Compound; Functional; Density [g/cm³]
glassy Si0.43Mg0.42Ta0.15O1.143N0.341; an ML model of a learned potential; 3.8